Estimates for ideal, clean interfaces

ZrTe(10-10) deposited on Ba2PdF6(100) by estimated r2SCAN+rVV10 (remark: this method failed a lab check: work of separation) -> work of separation 0.71 J/m^2
Mo(110) deposited on Mo2N(101) by estimated r2SCAN+rVV10 -> work of separation 5.02 J/m^2
Cmce BaB2Se6(001) on R-3m Sr3V2O8(01-12) by estimated r2SCAN+rVV10 -> work of separation 0.41 J/m^2
Pd3S(001) deposited on LaRh2(110) by estimated r2SCAN+rVV10 -> work of separation 3.72 J/m^2
Ce(111) on top of ζ-Fe2N-type Mo2C(110) by estimated r2SCAN+rVV10 (remark: this method has passed no lab check, and failed one on pairs that react) -> work of separation 3.99 J/m^2
BeTe(110) deposited on PbF2(110) by estimated r2SCAN+rVV10 -> work of separation 1.2 J/m^2
KLaTe2(0001) deposited on TeO3(01-12) by estimated r2SCAN+rVV10 -> work of separation 0.88 J/m^2
Nb2GaC(0001) deposited on CuAu(101) by estimated r2SCAN+rVV10 -> work of separation 3.87 J/m^2